* monoclinic La2RhAl2 [C2/m]: ML-r²SCAN Debye temperature 218 K
* rhombohedral LaAl15Zn3Cu17Ni7 [R-3m]: ML-r²SCAN Debye temperature 443 K
* Rb2SrCr4O12 [P21/m]: ML-r²SCAN Debye temperature 296 K
* SbAsSe2Cl6 [C2/c]: ML-r2SCAN+rVV10 Debye temperature 143 K
* tetragonal La7YNb4V28Ge32 [I4/m]: ML-r²SCAN Debye temperature 437 K
* tetragonal FeNi6 [I4/mmm]: ML-r²SCAN Debye temperature 512 K
* Rh3Ni4 [I4/mmm]: ML-r²SCAN Debye temperature 475 K
* monoclinic Na2MnGeO4 [Pc]: ML-r2SCAN+U Debye temperature 370 K